YCuGa6 (space group P4/mmm) by ML-r2SCAN meta-GGA => bulk modulus 84 GPa
yttrium nickel nitride (Y2NiN) (space group Cmcm) by ML-r2SCAN meta-GGA => bulk modulus 114 GPa
GeTeO4 (space group Pca2_1) by ML-r²SCAN+D4 => bulk modulus 56 GPa
magnesium iron arsenide (Mg2FeAs2) (space group C2/m) by ML-r2SCAN meta-GGA => bulk modulus 62 GPa
lanthanum aluminum silicide (La8Al17Si9) (space group Pmm2) by ML-r2SCAN meta-GGA => bulk modulus 77 GPa
LaSr2Zn2 intermetallic (space group P4/mbm) by ML-r2SCAN meta-GGA => bulk modulus 28 GPa
Ni3In2Pt intermetallic (space group Cmmm) by ML-DFT (PBEsol) => bulk modulus 174 GPa
rubidium strontium vanadium selenide (RbSrVSe4) (space group Cmc2_1) by ML-r2SCAN meta-GGA => bulk modulus 21 GPa
H32C39Br2N2O5 (space group P4mm) by ML-r2SCAN meta-GGA => bulk modulus 12 GPa
V3Ir3Pt2 intermetallic (space group Immm) by ML-r²SCAN+rVV10 => bulk modulus 286 GPa
strontium platinum telluride (Sr3PtTe4) (space group P2_1/m) by ML-r2SCAN meta-GGA => bulk modulus 36 GPa
Ti2Co2Pt intermetallic (space group Cmcm) by ML-r2SCAN meta-GGA => bulk modulus 179 GPa
Sc3AlPd2Ga3 (space group P-62m) by ML-r2SCAN meta-GGA => bulk modulus 111 GPa
Ti5Re21Ge4W2 (space group Cmmm) by ML-r2SCAN meta-GGA => bulk modulus 298 GPa
Ba3Ga4Si6 (space group P-3m1) by ML-r2SCAN meta-GGA => bulk modulus 59 GPa
tin aluminum chloride (SnAlCl6) (space group P-1) by ML-r2SCAN meta-GGA => bulk modulus 8 GPa
Al6As3SeS2 (space group C2/m) by ML-r2SCAN meta-GGA => bulk modulus 41 GPa
Au5Ta2B2O13 (space group P2_1/m) by ML-r2SCAN meta-GGA => bulk modulus 107 GPa
cobalt oxide (CoO2) (space group P4_2/mcm) by ML-r²SCAN+U+rVV10 => bulk modulus 146 GPa
tantalum palladium gold carbide (Ta9Pd9Au8C28) (space group Pm-3n) by ML-r2SCAN meta-GGA => bulk modulus 248 GPa
AgVS3 (space group Cmcm) by ML-r2SCAN meta-GGA => bulk modulus 62 GPa
EuPdSi (space group P213) by ML-r2SCAN meta-GGA => bulk modulus 79 GPa
thulium magnesium oxide (Tm2MgO4) (space group P2_1/c) by ML-r²SCAN+U => bulk modulus 149 GPa
V3Zn2P3Pd2 (space group P4/nmm) by ML-r2SCAN meta-GGA => bulk modulus 137 GPa
magnesium calcium mercury oxide (MgCa2HgO4) (space group R-3m) by ML-r2SCAN meta-GGA => bulk modulus 102 GPa
calcium lanthanum copper antimonide (CaLaCu2Sb2) (space group P-3m1) by ML-r²SCAN+rVV10 => bulk modulus 67 GPa
zirconium nickel tin antimonide (Zr15Ni16Sn14Sb2) (space group Cm) by ML-r²SCAN+rVV10 => bulk modulus 134 GPa
neodymium thorium sulfide (Nd2ThS5) (space group Pnma) by ML-r²SCAN+rVV10 => bulk modulus 83 GPa
RuSi4O4H6 (space group P-1) by ML-r²SCAN+rVV10 => bulk modulus 20 GPa
DyInSn3SbRh3 (space group P-62m) by ML-r2SCAN meta-GGA => bulk modulus 116 GPa
CH3O3 (space group P2_1/c) by ML-r²SCAN+rVV10 => bulk modulus 22 GPa
Y3Hg2RhSe2S6 (space group Pmma) by ML-r2SCAN meta-GGA => bulk modulus 67 GPa